Estimated by a model fitted to DFT

ML-predicted HSE06 predicts that a complex of a P_O substitution and a Sn_Ga substitution in β-Ga2O3 (C2/m) has a reaction energy gain for P_O(-1) + Sn_Ga(+1) → P_O–Sn_Ga(0) of 0.66 eV. ML-predicted HSE06 gives substitutional nitrogen on the oxygen sublattice beside germanium on the lanthanum site in hexagonal La2O3 a binding energy when E_F lies at mid-gap of 0.93 eV. ML-HSE06 predicts that Cl in place of one C atom paired with Sc substituting for Si in 4H-SiC has a charge-conserving binding energy for Cl_C(0) + Sc_Si(-1) → Cl_C–Sc_Si(-1) of 1.08 eV. surrogate HSE06 gives Mn replacing an In atom next to Te in place of one O atom in bixbyite In2O3 (Ia-3) a stabilization energy of the pair in Mn_In(+2) + Te_O(+4) → Mn_In–Te_O(+6) of -0.32 eV. ML-predicted r2SCAN predicts that Fe on interstitial sites in charge state +2 in LiTaO3 (rhombohedral) has a long-range migration barrier of 1.63 eV. estimated r2SCAN gives Ni migration by the vacancy mechanism in ZrO2 (P21/c) (monoclinic, on Zr's site, paired with a vacancy of Zr, charge -2) a hopping barrier for long-range diffusion of 3.11 eV. ML-r2SCAN gives I on Si moving with a neighbouring V_Si in fluorite-type NiSi2 a migration barrier of 1.78 eV. ML-estimated r2SCAN gives interstitial Cr atoms in the +3 charge state in zinc-blende ZnTe an energy barrier for diffusion (excluding formation) of 1.12 eV. ML-HSE06 gives Sr occupying one Ga site with an interstitial Be atom as its nearest neighbour in wurtzite GaN a pair binding energy at total charge +1 of 1.54 eV. ML-predicted HSE06 gives substitutional P on the Al sublattice paired with a Si atom occupying a La site in rhombohedral LaAlO3 (remark: shallow levels aren't counted) a depth of the +3/+1 level below the CBM of 1.29 eV. ML-HSE06 gives the Ca_Si-Te_O complex in orthorhombic Si2N2O a binding energy associated with Ca_Si(0) + Te_O(+1) → Ca_Si–Te_O(+1) of 3.73 eV. ML-estimated HSE06 predicts that the first-neighbour pair formed by In at a site normally held by Ga and one P atom in place of a host As atom in zinc-blende GaAs (F-43m) has a fixed-charge binding energy (q = 0) of 0.07 eV. estimated HSE06 predicts that a F_i interstitial next to an extra, interstitial Fe atom in InGaZnO4 (P2/m) (an ordered alloy) (remark: shallow levels aren't counted) has a +1/0 ionization level above the VBM of 2.08 eV. ML-estimated HSE06 predicts that P on N's site next to interstitial Mn in β-Si3N4 (remark: shallow levels aren't counted) has a position of the +1/0 level above the VBM of 3.35 eV. estimated HSE06 gives a complex of a beryllium atom at an interstitial site and a copper interstitial in α-quartz SiO2 (P3221) (remark: shallow levels aren't counted) an energy of the +1/-1 transition above the valence band top of 6.51 eV. estimated r2SCAN gives Be atom at an interstitial site carrying total charge +2 in ZrSiO4 (zircon-type) a diffusion barrier of 0.38 eV.